Approximate values from a learned model for possibly hypothetical materials.

At the ML-r²SCANh level, SrGeRuO5 in C2/c shows an electronic part of the relative permittivity (εel) of 5.49.

At the ML-r²SCAN level, HfCs4O4 in Ibam shows a static relative permittivity of 10.0.

According to ML-HSE06 with spin–orbit coupling, Hg0.375Cd0.25Mg0.375S/GaAs0.75Sb0.25 on In0.375Al0.625As(001) (remark: this method failed a lab check) has a valence-band offset (Hg0.375Cd0.25Mg0.375S minus GaAs0.75Sb0.25) of -1.57 eV.

At the ML-r²SCAN with HSE06 band edges level, a film of ScRh on GaAs (100) (remark: this method failed a lab check) shows a Schottky barrier Φn of 0.41 eV.

At the ML-r²SCAN level, Ni8Co2Ge in C2/m shows a rigidity modulus of 89 GPa.

At the ML-r²SCAN level, Hf3GeO8 in P1 shows a clamped-ion permittivity ε∞ computed with the r2SCAN functional of 4.49.

According to ML-PBEsol with spin–orbit coupling, Pd2La3 in P321 has an electron-phonon resistivity at 300 K of 225 micro-ohm cm.

According to an ML model of the study of adsorption in HSE06 (starting from r²SCAN's structures), a (001)-oriented surface of NaCaO2H in P2_1 has a ΔE_ads(OH) at the HSE06 level of 1.49 eV.

According to ML-r²SCAN+rVV10 with HSE06 band edges, the interface between La (111) and Sr-terminated SrHfO3 (101) (orthorhombic perovskite structure) has a Schottky barrier Φn of 1.28 eV.

At the ML-HSE06 with spin–orbit coupling level, the junction between In0.25Ga0.75As0.4375P0.5625 and AlAs, pseudomorphic on GaSb(001) (remark: this method failed a lab check) shows a valence-band offset (In0.25Ga0.75As0.4375P0.5625 minus AlAs) of 0.35 eV.

According to ML-r²SCAN, a (11-20)-oriented surface of CaGeN2 in R-3m has an E_surf of 0.82 J/m^2.

According to ML-r²SCAN+rVV10, amorphous (SiO2)0.777(MgO)0.16(Al2O3)0.064 (remark: a learned potential made the glass) has a ρ of 2.42 g/cc.